Calculated results with some random noise added

## monoclinic HfO$_{2}$ (space group P2$_{1}$/c), complex formed by an oxygen-site vacancy and a nitrogen-on-oxygen substitution
approximate DFT-HSE06 results
binding energy (positive if they attract) (Fermi level at mid-gap): 1.16 eV